Zn3P2 (P42/nmc) was studied in ML-r2SCAN, where its shear modulus equals 37.5 GPa.
Within ML-r2SCAN+rVV10, amorphous Si50Zn36Ni14 oxide (remark: a learned potential made the glass) is found to have a density of 3.52 g/cm³.
TaV2 in contact with Ge(111) was studied in ML-r2SCAN with HSE06 band edges (remark: this method failed a lab check), where its electron barrier equals 0.55 eV.
a KNbO3/KSbO3 heterostructure (substrate: KNbO3(001)) was studied in an ML model of a dielectric-dependent hybrid + SOC (remark: this method failed a lab check), where its electron barrier from the first layer into the second equals -1.81 eV.